Estimates from a network trained on simulations for real and hypothetical materials (not first-principles results)

At the ML-r2SCAN with hybrid band edges level, the Sc$_{0.9}$Si$_{0.1}$O$_{1.55}$/1L MoSe$_{2}$ insulator-semiconductor interface (remark: a learned potential made the glass; this method failed a lab check) shows a ΔE$_{c}$ (barrier for electrons) of 2.38 eV.
According to ML-r2SCAN+rVV10, a TaZr$_{2}$Hf$_{2}$P$_{4}$H(10$\bar{1}$3) slab [#187] has a WF of 3.91 eV.
According to ML-DFT (r2SCAN), a ScYN$_{2}$(100) slab [#227] (from the bulk band edges) has an IP of 3.52 eV.
At the ML-DFT (r2SCAN) level, a Rh$_{5}$Mo$_{4}$W(111) slab [#123] shows an adsorption energy E$_{ads}$ of S at the r2SCAN level of -3.00 eV.
According to ML-r2SCAN+rVV10, PtBaLi [#129] has a bulk elastic modulus of 37.1 GPa.
According to ML-DFT (r2SCAN), Mg4BeSi10O25 [P2/c] has an electronic part of the relative permittivity at the r²SCAN level of 2.34.
At the ML-DFT (r2SCAN) level, VNi3 on β-Ga2O3(100) shows an interfacial energy γ of 1.12 J m-2.
According to ML-r2SCAN+rVV10, a C$_{4}$H$_{14}$O$_{6}$P$_{2}$Sn(010) slab [#14] (from the bulk band edges) has an IP of 6.37 eV.